All values below are estimates from a machine-learned model of what the named method would give, not calculations or measurements. Some random noise has been added.

This section concerns the Nb_Sr-C_i complex in tetragonal SrTiO3 (I4/mcm), whose binding energy E_b (neutral pair from neutral constituents, positive = bound) in ML-predicted DFT-HSE06 is 4.31 eV.
The short answer is that the ML-predicted DFT-HSE06 association energy for neutral pair from neutral constituents (energy cost of separating the pair) for the Hf-Ta pair (Hf<sub>i</sub>–Ta<sub>Si</sub>) in hafnon (hafnium silicate) is about 0.64 eV.
System: a vacancy of O next to La on Sn's site in rutile SnO2 (P42/mnm); functional: ML-predicted DFT-HSE06; binding energy (positive if they attract) (between neutral defects): about 3.0 eV.
Using ML-predicted DFT-HSE06, we find that the binding energy of the complex (neutral pair from neutral constituents, positive = bound) for As on Al's site next to Zn on La's site in rhombohedral LaAlO3 (R-3c) is 4.1 eV.
The entry for the C_{O}–W_{Y} pair in cubic yttrium sesquioxide (Ia-3, cubic) records the ML-predicted DFT-HSE06 complex binding energy (neutral defects, positive means attraction) as 3.7 eV.
The ML-predicted DFT-HSE06 result for the binding energy (positive if they attract) (between neutral defects) of Co on the Zn site paired with Mn on the Zn site (Co_Zn–Mn_Zn) in wurtzite zinc oxide (P6₃mc, no. 186) is about 1.4 eV.
System: interstitial Mn next to interstitial Ta in monoclinic HfO2 (P21/c); functional: ML-predicted DFT-HSE06; complex binding energy for neutral pair from neutral constituents (energy released on pairing): 0.6 eV.
Entry for molybdenum disulfide monolayer with the Si_Mo substitutional defect sitting right next to the Bi-on-S substitution: ML-predicted DFT-HSE06 neutral-pair binding energy = about 1.1 eV.
In the case of As on O's site next to As on O's site in wurtzite ZnO (P63mc), the association energy (neutral pair from neutral constituents, positive if bound) from ML-predicted DFT-HSE06 is 0.95 eV.
The value we adopt for the ML-predicted DFT-HSE06 binding energy (positive if they attract) (between neutral defects) of the Crᵢ–Mn_La complex in hexagonal lanthana (#164) is about 3.88 eV.
Within the ML-predicted DFT-HSE06 approximation, the binding energy E<sub>b</sub> (neutral pair from neutral constituents, positive means attraction) for the Sc<sub>i</sub>–Fe<sub>i</sub> center in antiferrodistortive TiSrO<sub>3</sub> takes the value 1.00 eV.
For the complex binding energy (neutral pair from neutral constituents, energy released on pairing) of C on As's site next to Ni on B's site in cubic BAs (F-43m), ML-predicted DFT-HSE06 yields 0.87 eV.
Here the binding energy (positive if they attract) (between neutral defects) for Sb_N–Te_N in 2H-AlN is given by ML-predicted DFT-HSE06 as 0.6 eV.
We consider a defect pair of C on the O site and Si on the O site (CO–SiO) in fluorite CeO2, for which the ML-predicted DFT-HSE06 binding energy (positive if they attract) (between neutral defects) is about 2.1 eV.
Note on the Br–Cd complex (Br(O)–Cd(Ge)) in rutile germanium dioxide: binding energy (positive if they attract) (between neutral defects) with ML-predicted DFT-HSE06 is 4.0 eV.
For reference, the ML-predicted DFT-HSE06 binding energy (positive if they attract) (between neutral defects) for Cl incorporated on the N sublattice next to Cr incorporated on the Ga sublattice (ClN–CrGa) in GaN is about 0.8 eV.
For a system consisting of the (C(O)–Li(Al)) defect complex in θ-aluminum oxide (#12), the ML-predicted DFT-HSE06 complex binding energy for neutral pair from neutral constituents (energy released on pairing) is about 1.6 eV.
